Neural-network predictions for possibly hypothetical materials:

## monoclinic Br10 Cs3 I2 Np2 (Cm, #8)
ML-r2SCAN+rVV10 shifted to the HSE06 gap results
limiting efficiency of a 0.5-micrometre-thick solar cell based on the direct absorption spectrum: 24.9 %

## trigonal Ge2 In2 Mg1 Sr1 (P-3m1, #164)
ML-r2SCAN results
ω_p,min: 3.44 eV

## tetragonal Ac1 Bi2 Cl1 In4 O10 (P4/mmm, #123)
ML-r2SCAN shifted to the HSE06 gap + spin-orbit coupling results
long-wavelength birefringence: 0.029

## monoclinic Cu1 Mg1 O6 Sm2 (P21/c, #14)
ML-r2SCAN+U results
remark: 4f moments left out
maximum integrated spin magnetization within an atomic sphere: 0.72 μB